Properties predicted by machine learning for possibly hypothetical materials.

SiO2-CaO-P2O5 glass (38 mol% CaO and 11.7 mol% P2O5, balance SiO2)
functional: ML-r2SCAN meta-GGA
remark: a learned potential made the glass
static relative permittivity ε_r: 6.80

HfO2-SiO2-MgO glass (28 mol% SiO2 and 10 mol% MgO, balance HfO2)
functional: ML-r2SCAN meta-GGA
remark: a learned potential made the glass
static relative permittivity ε_r: 13.0

amorphous Sc41Si26B20K13 oxynitride with 25% N
functional: ML-r2SCAN meta-GGA
remark: a learned potential made the glass
static relative permittivity ε_r: 10.8

SiO2-B2O3-CaO glass (31 mol% CaO and 19 mol% B2O3, balance SiO2)
functional: ML-r2SCAN meta-GGA
remark: a learned potential made the glass
static relative permittivity ε_r: 6.24

La2O3-TeO2-Ga2O3-TiO2 glass (31.4 mol% La2O3, 11.4 mol% Ga2O3 and 7.1 mol% TiO2, balance TeO2)
functional: ML-r2SCAN meta-GGA
remark: a learned potential made the glass
static relative permittivity ε_r: 18.2

HfO2-doped B2O3 glass (14.8 mol% HfO2)
functional: ML-r2SCAN meta-GGA
remark: a learned potential made the glass
static relative permittivity ε_r: 4.33

B2O3-Al2O3-HfO2 glass (33.6 mol% B2O3 and 26.4 mol% Al2O3, balance HfO2)
functional: ML-r2SCAN meta-GGA
remark: a learned potential made the glass
static relative permittivity ε_r: 8.7

amorphous Ge9Sb14Se63Te14
functional: ML-r2SCAN meta-GGA
remark: a learned potential made the glass
static relative permittivity ε_r: 17.4

K2O-doped SiO2 glass (22.7 mol% K2O)
functional: ML-r2SCAN meta-GGA
remark: a learned potential made the glass
static relative permittivity ε_r: 5.79

HfO2-ZrO2-SiO2-Al2O3 glass (29.9 mol% ZrO2, 22.5 mol% SiO2 and 7 mol% Al2O3, balance HfO2)
functional: ML-r2SCAN meta-GGA
remark: a learned potential made the glass
static relative permittivity ε_r: 14.7

amorphous Ge63Ga32Zn5 oxide
functional: ML-r2SCAN meta-GGA
remark: a learned potential made the glass
static relative permittivity ε_r: 8.2

BaO/La2O3-doped HfO2 glass (16.9 mol% BaO and 5.8 mol% La2O3)
functional: ML-r2SCAN meta-GGA
remark: a learned potential made the glass
static relative permittivity ε_r: 18.0

Si0.76Ca0.24O1.51N0.17 glass
functional: ML-r2SCAN meta-GGA
remark: a learned potential made the glass
static relative permittivity ε_r: 6.61

Si0.42Ta0.3Zr0.2Ca0.08O1.03N0.69 glass
functional: ML-r2SCAN meta-GGA
remark: a learned potential made the glass
static relative permittivity ε_r: 15.0

Sc2O3/SnO2-doped PbO glass (13 mol% Sc2O3 and 10.2 mol% SnO2)
functional: ML-r2SCAN meta-GGA
remark: a learned potential made the glass
static relative permittivity ε_r: 19.4

amorphous Al40Mo36Zr24 oxynitride with 42% N
functional: ML-r2SCAN meta-GGA
remark: a learned potential made the glass
static relative permittivity ε_r: 19.0

Si0.59B0.41O1.07N0.48 glass
functional: ML-r2SCAN meta-GGA
remark: a learned potential made the glass
static relative permittivity ε_r: 4.54

ZnO-SnO2-Ga2O3-Al2O3 glass (20.2 mol% SnO2, 7.3 mol% Ga2O3 and 5.1 mol% Al2O3, balance ZnO)
functional: ML-r2SCAN meta-GGA
remark: a learned potential made the glass
static relative permittivity ε_r: 12.9

amorphous Hf45Ge36Si19 oxide
functional: ML-r2SCAN meta-GGA
remark: a learned potential made the glass
static relative permittivity ε_r: 10.4

Se73Ge23As4 glass
functional: ML-r2SCAN meta-GGA
remark: a learned potential made the glass
static relative permittivity ε_r: 7.9

Al2O3-SnO2-ZnO-TiO2 glass (26.2 mol% ZnO, 20.2 mol% TiO2 and 19 mol% Al2O3, balance SnO2)
functional: ML-r2SCAN meta-GGA
remark: a learned potential made the glass
static relative permittivity ε_r: 14.1

S59Ga41 glass
functional: ML-r2SCAN meta-GGA
remark: a learned potential made the glass
static relative permittivity ε_r: 10.4

Y2O3-Al2O3-SiO2 glass (32 mol% Y2O3 and 28 mol% Al2O3, balance SiO2)
functional: ML-r2SCAN meta-GGA
remark: a learned potential made the glass
static relative permittivity ε_r: 11.0

Si0.6Al0.25B0.15O0.36N0.96 glass
functional: ML-r2SCAN meta-GGA
remark: a learned potential made the glass
static relative permittivity ε_r: 8.0